Neural-network predictions for materials that may not exist:

Tb<sub>2</sub>Ge<sub>2</sub>Pd<sub>2</sub>Rh (Pnma)
functional: ML-r²SCAN
bulk modulus K: 127 GPa